Surrogate-model predictions

Calculations on V_Ti-mediated Cu_Ti diffusion in TiO2 (P42/mnm) (rutile, -6 charge state) with ML-r²SCAN yield a migration barrier of 1.52 eV.
With ML-predicted HSE, we obtain for P_Hf–Zr_Hf in monoclinic HfO2 (remark: shallow levels aren't counted) a (1−/3−) transition level above the valence band of 5.04 eV.
Calculations on In_Ce–Sc_Ce in ceria (CeO2) (Fm-3m) with ML-HSE yield a binding energy Eb (energy cost of separating the pair) for neutral defects of 0.94 eV.
Calculations on Lu_Al–Sb_Al in wurtzite AlN (P63mc) with surrogate HSE yield a binding energy Eb (energy cost of separating the pair) for neutral defects of 0.27 eV.